Neural-network predictions for real and hypothetical materials:

Task: estimate the ML-r²SCANh result for orthorhombic Ti3Mn2Pb5O15 in Pmm2.
Answer: formation energy -2.23 eV per atom

Q: What does ML-HSE06+D3 give for rhombohedral S12CCa2 in R-3m?
A: The predicted electronic band gap is 2.95 eV.

Task: estimate the ML-DFT-r2SCAN result for arsenic in copper at 900 K.
Answer: intergranular segregation free energy -0.58 eV

Task: estimate the ML-DFT-r2SCAN result for a BeV gate on Al2O3, interfacial oxygen 7 nm⁻² (remark: a learned potential made the glass).
Answer: unrelaxed W_sep 2.07 J m⁻²

Q: What does ML-DFT-r2SCAN give for tetragonal Al3Mn4Y4Dy in P4/mmm?
A: The incompressibility is 61 GPa.

Q: What does ML-DFT-r2SCAN give for a (0001)-oriented trigonal Co2Zn6O9 surface in P-31m?
A: The E_surf is 0.95 J m⁻².

Q: What does ML-DFT-r2SCAN give for GaAl3P4 in P-43m?
A: The static dielectric constant κ is 10.1.

Q: What does ML-DFT-r2SCAN give for a (130)-oriented orthorhombic PdCaO3 surface in Cmcm?
A: The E_vac − E_VBM is 4.40 eV.

Task: estimate the ML-r²SCAN+rVV10 with HSE06 band edges result for the half-Heusler ZrCoBi (110)/orthorhombic MoO3 (100) interface.
Answer: VBO (ZrCoBi − MoO3) 2.48 eV

Task: estimate the ML-r²SCAN+rVV10 with HSE06 band edges result for orthorhombic MoO3 (100) contacted by cubic VN (100) (remark: this method failed a lab check).
Answer: n-SBH 0.27 eV

Q: What does ML-DFT-r2SCAN give for one zirconium and one gold atom with their lattice sites swapped in tetragonal AuAg3Zr4 in P4mm (charge: 0)?
A: The ΔE for site exchange of a nearby atom pair is 1.62 eV.

Task: estimate the ML-r²SCAN+rVV10 result for P42/mnm RuO2(110) on P6/mmm YSi2(11-20) (remark: this method failed a lab check).
Answer: work per unit area to separate the interface into two free surfaces 2.83 J m⁻²

Q: What does ML-DFT-r2SCAN give for Rh2Si on GaP(110)?
A: The areal energy density of the interface is 0.79 J m⁻².

Q: What does ML-r²SCAN+rVV10 with HSE06 band edges give for the tetragonal RuIn3 (101)/cubic CaO (100) interface?
A: The VBO (RuIn3 − CaO) is 2.85 eV.

Task: estimate the ML-r²SCAN+rVV10 with HSE06 band edges result for a Li substitutional on Sn in monoclinic ordered ZnSnAs1.5P0.5 in C2 (growth conditions giving the lowest defect formation energy) (remark: further charges may be stable).
Answer: midgap formation energy 1.49 eV

Task: estimate the ML-r²SCAN+rVV10 result for TiN (001)/BaO (001) (remark: this method failed a lab check).
Answer: reversible work per unit area to separate the interface into two free surfaces 0.73 J m⁻²

Q: What does ML-r²SCAN+rVV10 give for a (010)-oriented orthorhombic Mg2PoSe surface in Cmmm?
A: The E_surf is 0.38 J m⁻².

Task: estimate the ML model of the study of adsorption in HSE06+D4 (starting from r²SCAN's structures) result for a (100)-oriented tetragonal AuNb3Ta2 surface in P4/mmm.
Answer: HSE06-D4 adsorption energy of CO -3.32 eV

Task: estimate the ML model of a dielectric-dependent hybrid+SOC result for BaTiO3/Pb0.5Sr0.5ZrO3, (001) orientation, at the in-plane lattice constant of La0.5Y0.5ScO3 (remark: this method failed a lab check).
Answer: CBO (Sr0.5Pb0.5ZrO3 − BaTiO3) 1.58 eV

Q: What does ML-r²SCAN+rVV10 give for V (110)/BaWO4 (001) (remark: this method failed a lab check)?
A: The reversible work per unit area to separate the interface into two free surfaces is 1.84 J m⁻².

Q: What does ML-r²SCAN+rVV10 give for a neutral S vacancy in KLuSiS4 in P21 (S-rich)?
A: The energy of formation is 2.88 eV.

Task: estimate the ML-r²SCAN+rVV10 result for cubic antiperovskite K3AuO (110) deposited on orthorhombic FeSi2 (010) (remark: this method failed a lab check).
Answer: work per unit area to separate the interface into two free surfaces 0.81 J m⁻²

Q: What does ML-DFT-HSE06 give for Y6LuFeO12 in R-3 (remark: without LO-TO splitting)?
A: The maximum zone-center phonon frequency (no LO-TO splitting) is 629 1/cm.

Task: estimate the ML-r²SCAN+rVV10 result for bilayer Ni2SbTe2 (remark: this method failed a lab check).
Answer: energy per unit area required to separate the layers 0.423 J m⁻²